Q: What does ML-r2SCAN+rVV10 give for Fm$\bar{3}$m gold(111) on top of R$\bar{3}$m magnesium cyanamide (01$\bar{1}$2) (remark: this method failed a lab check)?
A: The work of separation is 0.59 J/m².

Task: estimate the ML-r2SCAN+rVV10 result for Fm$\bar{3}$m rubidium bromide (110) on top of F$\bar{4}$3m indium arsenide (110) (remark: this method failed a lab check).
Answer: work of separation 0.36 J/m²

Task: estimate the ML-r2SCAN+rVV10 result for Fm$\bar{3}$m sodium oxide (111) on top of Fm$\bar{3}$m copper(100) (remark: this method failed a lab check).
Answer: work of separation 0.58 J/m²

Task: estimate the ML-r2SCAN+rVV10 result for Pmmn TaNi$_{3}$(010) on top of I4$_{1}$/a CaZnF$_{4}$(112) (remark: this method failed a lab check).
Answer: work of separation 1.63 J/m²